Estimated by a model fitted to DFT

| compound | functional | separation work [J m⁻²] |
|---|---|---|
| Pm3̄m PrHg(110) with a Pm3̄m TbZn(100) overlayer | ML-predicted r2SCAN+rVV10 | 2.39 |